Surrogate-model predictions

crystal & space group & system & functional & remark & result \\
\hline
ferroelectric orthorhombic HfO2 & - & nearest-neighbour pair of one Se atom in place of a host O atom and the Al_Hf substitutional defect & surrogate HSE06 & - & pair binding energy for a Fermi level at the conduction band's bottom 0.69 eV \\
α-quartz SiO2 & - & C at an interstitial site and substitutional Zr on the Si site on neighbouring sites & ML-estimated HSE06 & - & binding energy of the complex formed via Zr_Si(0) + C_i(-2) → Zr_Si–C_i(-2) 1.37 eV \\
A-type La2O3 & - & Sn_La-V_La complex & estimated HSE06 & - & binding energy with pair and constituents neutral 3.67 eV \\
CaF2 & Fm-3m & diffusing Au interstitials in charge state +3, fluorite-type & ML-estimated r2SCAN & - & rate-limiting migration barrier 1.92 eV \\
zinc-blende CdTe & - & As on Te's site next to F on Te's site & ML-estimated HSE06 & shallow levels aren't counted & ε(+2/0) referenced to the valence band edge 0.07 eV \\
sapphire (Al2O3) & - & Fe substituting for Al and the Br-on-O substitution side by side & estimated HSE06 & shallow levels aren't counted & 0/-1 level, VBM-referenced 6.74 eV \\
quartz-type GeO2 & - & -2 state of the C_O-V_O pair & ML-estimated r2SCAN & - & migration barrier 3.4 eV \\
β-Si3N4 & - & interstitial O directly beside the Be_i defect & ML-estimated HSE06 & - & reaction energy gain for Be_i(0) + O_i(-2) → Be_i–O_i(-2) 0.86 eV \\
cubic BN & - & Ag on B's site next to Al on B's site & surrogate HSE06 & - & binding energy associated with Ag_B(-1) + Al_B(0) → Ag_B–Al_B(-1) 0.13 eV \\
wurtzite AlN & - & As substituting for N immediately neighbouring one Li atom in place of a host Al atom & estimated HSE06 & - & energy gain upon As_N(+1) + Li_Al(-1) → As_N–Li_Al(0) 2.79 eV \\
Hf0.5Zr0.5O2 in hafnia's polar orthorhombic form, with Hf and Zr in alternate (001) planes & - & Sr on Zr's site next to interstitial F & surrogate HSE06 & shallow levels aren't counted & energy of the 0/-1 transition above the valence band top 0.96 eV \\
alpha-GaN & - & vacancy of Ga next to interstitial Mn & estimated HSE06 & - & equilibrium binding energy at the valence band's top 2.54 eV \\
2H-MoS2 & - & Al on Mo's site next to interstitial O & ML-estimated HSE06 & - & equilibrium binding energy at mid-gap 0.25 eV \\
wurtzite ZnO & - & V_Zn-Li_i pair & ML-predicted HSE06 & shallow levels aren't counted & energy of the 0/-1 transition above the valence band top 0.41 eV \\
Sc2O3 & Ia-3 & Y_Sc–V_Sc complex [-3], bixbyite & surrogate r2SCAN & - & migration barrier 2.82 eV \\
4H-SiC & - & B atom occupying a Si site paired with a Se_C substitution & surrogate HSE06 & shallow levels aren't counted & +1/0 thermodynamic level (from VBM) 2.98 eV \\
β-Ga2O3 & - & complex of lanthanum on the gallium site and substitutional tin on the gallium sublattice & estimated HSE06 & - & binding energy (positive if they attract) (La_Ga(0) + Sn_Ga(+1) → La_Ga–Sn_Ga(+1)) -0.02 eV \\
diamond cubic Si & - & Sc-on-Si substitution paired with the F interstitial at nearest-neighbour distance & estimated HSE06 & - & stabilization energy of the pair in Sc_Si(0) + F_i(+1) → Sc_Si–F_i(+1) 1.12 eV \\
monoclinic ZrO2 & - & complex of Al at a Zr site and an In_Zr substitution & ML-HSE06 & - & binding energy (positive if they attract) (Fermi level at the host's own trapped hole's level) 1.22 eV \\
zinc-blende SiGe & F-43m & P-on-Si substitution and the Li interstitial on neighbouring sites, an ordered alloy & ML-estimated HSE06 & shallow levels aren't counted & CBM-referenced depth of ε(+2/0) 0.28 eV \\
diamond (C) & - & La on C's site next to Ni on C's site & surrogate HSE06 & - & stabilization energy of the pair in La_C(-1) + Ni_C(0) → La_C–Ni_C(-1) 3.37 eV \\
gallium antimonide (GaSb) & - & Mo-on-Ga substitution next to an interstitial vanadium atom & estimated hybrid DFT (HSE06) & shallow levels aren't counted & transition level below conduction band (0/-1) 0.01 eV \\
AlAs & - & interstitially diffusing Au, q = +1, zinc-blende & estimated r2SCAN & - & migration barrier 0.44 eV \\
wurtzite BeO & P63mc & substitutional gallium on the beryllium sublattice next to zirconium on the beryllium site & estimated HSE06 & - & binding energy of the -3 complex 1.62 eV \\